Machine-learning estimates, not calculations

Calculations on a Be<sub>i</sub>-C<sub>Ga</sub> pair in ZB gallium(III) arsenide with ML-HSE06 (remark: shallow levels aren't counted) yield a (3+/1+) charge transition level above the VBM of 0.17 eV.
Calculations on Ta on Hf's site next to interstitial Ni in HfO2 (Pca21) with estimated HSE06 (remark: shallow levels aren't counted) yield a (4+/3+) charge transition level above the VBM of 0.84 eV.
With ML-HSE06, we obtain for a defect pair of the Cl interstitial and substitutional vanadium on the Si site in 4H-silicon carbide (P6<sub>3</sub>mc, No. 186) an E<sub>bind</sub> for Fermi energy at mid-gap (positive means attraction) of 1.21 eV.
Calculations on a Se<sub>O</sub>-Li<sub>Zn</sub> pair in wurtzite zinc(II) oxide (P6<sub>3</sub>mc, No. 186) with ML-estimated HSE06 (remark: shallow levels aren't counted) yield a (3+/1+) charge transition level above the VBM of 0.45 eV.
Calculations on a Lu<sub>Al</sub>-C<sub>O</sub> pair in sapphire (aluminium oxide) with surrogate HSE06 (remark: shallow levels aren't counted) yield a (2+/1+) charge transition level above the VBM of 3.02 eV.
Calculations on C on O's site next to Ga on O's site in alpha-quartz SiO2 (P3221) with ML-estimated HSE06 yield an E<sub>bind</sub> for neutral pair from neutral constituents (positive means attraction) of 3.29 eV.
With surrogate HSE06, we obtain for a Cr<sub>i</sub>-Si<sub>In</sub> pair in IGZO (P2/m, No. 10) (ordered arrangement of the alloy atoms) (remark: shallow levels aren't counted) a (3+/2+) charge transition level above the VBM of 1.67 eV.
Calculations on an O<sub>Ga</sub>-Li<sub>Ga</sub> pair in beta-gallia with estimated HSE06 (remark: shallow levels aren't counted) yield a (1-/2-) charge transition level below the CBM of 0.86 eV.
Calculations on a K<sub>W</sub>-Ge<sub>W</sub> pair in 2H-tungsten diselenide (P6<sub>3</sub>/mmc, No. 194) with estimated HSE06 yield an E<sub>bind</sub> for Ge<sub>W</sub> (q = -1) + K<sub>W</sub> (q = 0) ⇌ (Ge<sub>W</sub>–K<sub>W</sub>) (q = -1) (positive means attraction) of 1.09 eV.
With ML-predicted r2SCAN, we obtain for Zr diffusing interstitially in rhombohedral lanthanum aluminum oxide (2+ charge state) a migration barrier of 1.84 eV.
Calculations on As on Zr's site next to C on O's site in monoclinic ZrO2 (P21/c) with ML-predicted HSE06 yield an E<sub>bind</sub> for As<sub>Zr</sub> (q = -3) + C<sub>O</sub> (q = -2) ⇌ (As<sub>Zr</sub>–C<sub>O</sub>) (q = -5) (positive means attraction) of -0.64 eV.
With ML-predicted HSE06, we obtain for Cu on B's site next to interstitial Ni in cubic BAs (F-43m) an E<sub>bind</sub> for Fermi energy at the valence band edge (positive means attraction) of 0.56 eV.
With ML-predicted HSE06, we obtain for a defect pair of the vanadium interstitial and substitutional Mo on the Al site in wurtzite aluminum nitride an E<sub>bind</sub> for Fermi energy at the valence band edge (positive means attraction) of -3.25 eV.
With ML-estimated HSE06, we obtain for a Fe<sub>i</sub>-Ag<sub>Si</sub> pair in diamond cubic silicon an E<sub>bind</sub> for Fermi energy at the conduction band edge (positive means attraction) of 1.12 eV.
With ML-predicted HSE06, we obtain for a La<sub>Hf</sub>-Ba<sub>Zr</sub> pair in HZO (Pc, No. 7) (ordered arrangement of the alloy atoms) an E<sub>bind</sub> for Ba<sub>Zr</sub> (q = +1) + La<sub>Hf</sub> (q = 0) ⇌ (Ba<sub>Zr</sub>–La<sub>Hf</sub>) (q = +1) (positive means attraction) of 0.32 eV.
Calculations on a Be<sub>Ga</sub>-As<sub>Ga</sub> pair in α-gallium(III) nitride with ML-predicted HSE06 yield an E<sub>bind</sub> for neutral pair from neutral constituents (positive means attraction) of 2.64 eV.
Calculations on a V<sub>N</sub>-V<sub>N</sub> pair in disilicon dinitride oxide (Cmc2<sub>1</sub>, No. 36) with estimated HSE06 yield an E<sub>bind</sub> for Fermi energy at mid-gap (positive means attraction) of 1.53 eV.
With ML-estimated HSE06, we obtain for Al on Sn's site next to interstitial Mn in rutile SnO2 (P42/mnm) an E<sub>bind</sub> for Al<sub>Sn</sub> (q = -1) + Mn<sub>i</sub> (q = +3) ⇌ (Al<sub>Sn</sub>–Mn<sub>i</sub>) (q = +2) (positive means attraction) of 2.21 eV.
Calculations on Sn on La's site next to a vacancy of O in hexagonal La2O3 (P-3m1) with ML-predicted HSE06 yield an E<sub>bind</sub> for Sn<sub>La</sub> (q = -1) + V<sub>O</sub> (q = -1) ⇌ (Sn<sub>La</sub>–V<sub>O</sub>) (q = -2) (positive means attraction) of 1.33 eV.
With ML-estimated HSE06, we obtain for Re on Ce's site next to Ti on Ce's site in ceria (CeO2) (Fm-3m) (remark: shallow levels aren't counted) a (0/1-) charge transition level above the VBM of 3.11 eV.
With ML-HSE06, we obtain for a B<sub>Mg</sub>-As<sub>Mg</sub> pair in rock salt magnesia an E<sub>bind</sub> for As<sub>Mg</sub> (q = -1) + B<sub>Mg</sub> (q = -1) ⇌ (As<sub>Mg</sub>–B<sub>Mg</sub>) (q = -2) (positive means attraction) of 2.36 eV.
With ML-estimated HSE06, we obtain for Li on In's site next to a vacancy of In in bixbyite In2O3 (Ia-3) an E<sub>bind</sub> for Fermi energy at mid-gap (positive means attraction) of 1.33 eV.
With ML-HSE06, we obtain for an Y<sub>Si</sub>-Mn<sub>Si</sub> pair in hafnium orthosilicate (I4<sub>1</sub>/amd, No. 141) an E<sub>bind</sub> for Mn<sub>Si</sub> (q = -1) + Y<sub>Si</sub> (q = -1) ⇌ (Mn<sub>Si</sub>–Y<sub>Si</sub>) (q = -2) (positive means attraction) of -0.1 eV.
Calculations on As on N's site next to P on Si's site in beta-Si3N4 (P63/m) with surrogate HSE06 yield an E<sub>bind</sub> for As<sub>N</sub> (q = 0) + P<sub>Si</sub> (q = -3) ⇌ (As<sub>N</sub>–P<sub>Si</sub>) (q = -3) (positive means attraction) of 1.78 eV.